Estimated by a model fitted to DFT

| compound | case | theory | binding energy associated with I_O(+1) + Mg_Hf(0) → I_O–Mg_Hf(+1) [eV] |
|---|---|---|---|
| monoclinic HfO2 | I_O substitutional defect in the first coordination shell of substitutional Mg on the Hf site | ML-predicted HSE06 | 2.99 |